Surrogate-model predictions for real and hypothetical materials (not calculations):

According to ML-HSE06, on the structure from r²SCAN+U, ZnFeO2 in Pna2_1 has an electronic dielectric constant of 4.16.

According to ML-r2SCAN meta-GGA, Ag2CdGeSe2S2 in Fmm2 has an electronic dielectric constant of 7.71.

At the ML-r2SCAN meta-GGA level, Pa2O5 in Cc shows an electronic dielectric constant of 5.26.

At the ML-r2SCAN meta-GGA level, Y8Al7CrO24 in P-1 shows an electronic contribution to the dielectric constant from r2SCAN of 4.00.

At the ML-r2SCAN meta-GGA level, La2BeGeO6 in C2 shows an electronic dielectric constant of 3.85.

At the ML-HSE06 hybrid DFT level, TiSnGeO6 in P-31c shows an electronic dielectric constant of 4.56.

At the ML-HSE06 hybrid DFT level, La3SiO2N3 in Fmm2 shows an electronic dielectric constant of 5.88.

According to ML-HSE06 hybrid DFT, Na3Co(CN)6 in P2_1/c has an electronic dielectric constant of 2.32.